Crystal, Space group, Functional, Bulk modulus (K) [GPa]
palladium diantimonide, P21/c, ML-r2SCAN, 89
Ba2Lu2Li4O11, Cmmm, ML-r²SCAN+U, 101
CaNdFeSnO6, Pc, ML-r²SCAN+U, 176
Ir2SAl, Fm-3m, ML-r2SCAN, 202
CoW2F8, P21/c, ML-r2SCAN, 37
La3Sc4Ge2Te2Se2, Amm2, ML-r²SCAN+rVV10, 73
KFeP3(CN)6, P312, ML-r2SCAN, 21
RaAs2O6, P-31m, ML-r2SCAN, 110
Ti2MnNi3Te3, F-43m, ML-r2SCAN, 115
Sc3SiN2, P63/mmc, ML-r2SCAN, 154
BaTiSi3O9, P-6c2, ML-r2SCAN, 118
Li2V(SO4)F3, P-1, ML-r²SCAN+U, 51
Ti6Nb7Ga3Ge9, P422, ML-r2SCAN, 160
YScO3, P213, ML-r²SCAN+U, 156
MnZrBa4Ga2, Pmna, ML-r2SCAN, 23
ErAg4Al8, I4/mmm, ML-r2SCAN, 99